Estimated by a model fitted to DFT

| formula | case | method | result |
|---|---|---|---|
| 4H-SiC | complex of a C antisite on the Si site and a Pd atom occupying a Si lattice site | ML-HSE06 hybrid DFT | binding energy ((C_Si-Pd_Si) (q = +1) formed from C_Si (q = 0) + Pd_Si (q = +1), positive if bound) 0.45 eV |
| rutile SnO2 | complex of a C atom occupying an O lattice site and a Cl atom occupying an O lattice site | surrogate HSE06 hybrid DFT | binding energy ((C_O-Cl_O) (q = +5) formed from C_O (q = +4) + Cl_O (q = +1), positive if bound) -0.86 eV |
| CuAu-type InGaAs2 | complex of a P atom occupying a Ga lattice site and a Ti atom occupying a Ga lattice site, chemically ordered alloy | ML-estimated HSE06 hybrid DFT | binding energy (EF at the VBM, positive if bound) -0.5 eV |
| theta-Al2O3 | complex of a Na atom occupying an Al lattice site and a Se atom occupying an O lattice site | ML-predicted HSE06 hybrid DFT | binding energy (EF at the CBM, positive if bound) 0.37 eV |